The (0001) surface of Zr5SiSb3 [P63/mcm] was studied in ML-r²SCAN, where its mean of the two principal surface stresses (tension positive) equals 1.7 N/m.